ML estimates for possibly hypothetical materials (not calculations).

We ran ML-r2SCAN+rVV10 on Mg3Be3Se2S3O (P2/c, monoclinic) and found that its average electron effective mass is 0.5 m0.
When a film of face-centered cubic Pt (100) on tetragonal CuGaS2 (110) is calculated with ML-r2SCAN+rVV10 (remark: this method failed a lab check), the interfacial work of separation is 2.2 J/m².
When scheelite-type YPO4 is calculated with ML-DFT (r2SCAN), the hole effective mass is 4 m0.
When HfO2-Al2O3-MgO-SiO2 glass (molar ratio 81.1:5.3:7.4:6.3) is calculated with ML-r2SCAN+rVV10 (remark: a learned potential made the glass), the tensile modulus is 146 GPa.